Surrogate-model predictions for possibly hypothetical materials (not first-principles results).

[ML-r2SCAN shifted to the HSE06 gap] Zn2Ge5N3OF13 in C2/m: birefringence at long wavelengths = 0.071
[ML-r2SCAN+rVV10 shifted to the HSE06 gap] K3CeY2S6 in C2/m: birefringence at long wavelengths = 0.085
[ML-r2SCAN+rVV10 shifted to the HSE06 gap] Rb2RuCl2F4 in C2/m, No. 12: birefringence at long wavelengths = 0.154
[ML-r2SCAN shifted to the HSE06 gap] Li2Ag2TiO4 in I-42m, No. 121: birefringence at long wavelengths = 0.033